Machine-learning estimates, not calculations

Compound & Functional & Remark & Work of separation [J/m²] \\
\hline
Ta(110) on top of Hf₃Ge(110) & ML-predicted r2SCAN+rVV10 & - & 4.39 \\
FeNi(101) on top of Sr₂Ta₂O₇(010) & ML-predicted r2SCAN+rVV10 & this method failed a lab check: work of separation & 0.78 \\
Imma Ca3GeO(121) on Fm-3m Rb2PtCl6(110) & ML-predicted r2SCAN+rVV10 & - & 1.46 \\
Fm-3m CoSi2(110) on Pm-3m SrTiO3(100) & ML-predicted r2SCAN+rVV10 & this method failed a lab check: work of separation & 1.19 \\
ZrTe₅(010) on top of Co₂FeAl(111) & ML-predicted r2SCAN+rVV10 & - & 1.8 \\
Mo(110) on CoO-ended PtCoO2(01−11) (delafossite structure) & ML-predicted r2SCAN+rVV10 & this method has passed no lab check, and failed one on pairs that react & 3.66 \\
I-4 ZnGa2S4(100) on Ibam Ba2ZnBi2(010) & ML-predicted r2SCAN+rVV10 & - & 0.6 \\
Ni₃Ge(111) on top of KErTe₂(10-14) & ML-predicted r2SCAN+rVV10 & this method failed a lab check: work of separation & 1.24 \\
P63/mmc Os(10-10) on I41/amd Mo2N(100) & ML-predicted r2SCAN+rVV10 & - & 4.69 \\
Pt₃Si(11-1) on top of cubic ZrO₂(111) & ML-predicted r2SCAN+rVV10 & this method failed a lab check: work of separation & 1.09 \\
Si-terminated RuSi(111)/Ca(001) interface & ML-predicted r2SCAN+rVV10 & this method has passed no lab check, and failed one on pairs that react & 2.86 \\
TcP₃(100) on top of Sr₂B₂O₅(100) & ML-predicted r2SCAN+rVV10 & - & 0.57 \\